All results below come from a machine-learned surrogate that estimates what the named method would give; none is a calculation or measurement. Some random noise has been added.

The ML-predicted r2SCAN+rVV10 functional places the film-substrate work of separation (including relaxation, with the impurity remaining on the surface where it is more stable) for Ba(110) bonded to bixbyite-type Sc2O3(110) with a sheet density of 2.9e14 S atoms per cm² in between (remark: this method failed a lab check: a work of adhesion's change between two substrates) at 1.0 J/m2.
For a complex of a single Mg atom replacing Ge and the O interstitial at nearest-neighbour separation in GeO2 (P3121), ML-predicted HSE06 gives the neutral binding energy (referenced to the two isolated neutral defects, positive if pairing is favoured) as 2.4 eV.
The ML-predicted r2SCAN segregation energy per atom (most stable interface position minus a position inside the semiconductor) for the WSi2/Si(001) heterointerface hosting an extra Na atom between lattice sites (remark: an idealized interface) is about -1.8 eV.
The relaxed separation energy per unit area obtained with ML-predicted r2SCAN+rVV10 for an interface holding an amount of F equivalent to 3/4 ML between Cu(111) and molybdenum disilicide-type WSi2(001) (remark: this method has passed no lab check, and failed one on pairs that react) is about 0.5 J/m².
